Output of a DFT surrogate for real and hypothetical materials (not simulated directly)

When Sc6Si2Rh (space group Immm) is calculated with ML-r²SCAN, the DOS at the Fermi level is 0.690 per eV per atom. When Ba6CuIn2N (space group #12) is calculated with ML-r²SCAN, the DOS at the Fermi level is 0.649 per eV per atom. When HfPdRh4 (space group #216) is calculated with ML-r²SCAN, the DOS at the Fermi level is 0.91 per eV per atom. When Ca2MgAu7 (space group #115) is calculated with ML-r²SCAN, the DOS at the Fermi level is 0.349 per eV per atom.